Machine-learning estimates for possibly hypothetical materials (not first-principles results).

We ran an ML model of the study of adsorption in HSE06+D4 (starting from r2SCAN's structures) on the (10-11) surface of AgGa6Al12 [R-3] and found that its E_ads(O) from HSE06+D4 is -1.5 eV.